Estimated by a model fitted to DFT

At the surrogate r²SCAN+rVV10 level, a film of P4/mbm yttrium tetraboride (001) on Fm-3m palladium(100) shows an interface separation energy of 3.97 J/m^2.
At the surrogate r²SCAN+rVV10 level, a film of Cmcm Fe3Al2Si4(010) on P4mm barium titanate (110) (remark: this method failed a lab check: work of separation) shows an interface separation energy of 2.03 J/m^2.